According to ML-DFT (r2SCAN), RuPtAgAu [F-43m] has a −ε′/ε″ (633 nm) of 0.46. According to ML-DFT (r2SCAN), Cu2IrGa [P4/mmm] has a −ε′/ε″ (633 nm) of 0.20. At the ML-DFT (r2SCAN) level, La3In7Cu4 [C2/m] shows a −ε′/ε″ (633 nm) of 0.31. At the ML-DFT (r2SCAN) level, Y5IrCu4 [P4/mmm] shows a −ε′/ε″ (633 nm) of 0.38.